Within ML-r2SCAN+rVV10, YMnN<sub>2</sub> [P6<sub>3</sub>/mmc, #194] is found to have an E<sub>coh</sub> of 5.56 eV/atom.
Within ML-r2SCAN meta-GGA, La<sub>2</sub>HfAg<sub>2</sub>Pd<sub>10</sub> [I4/mmm, #139] is found to have an E<sub>coh</sub> of 4.72 eV/atom.
Ag<sub>3</sub>CrO<sub>4</sub>F [P-43m, #215] was studied in ML-r2SCAN meta-GGA, where its E<sub>coh</sub> equals 3.85 eV/atom.
Within ML-r2SCAN meta-GGA, Eu3Dy2Si3 [P63/mcm] is found to have an E<sub>coh</sub> of 4.27 eV/atom.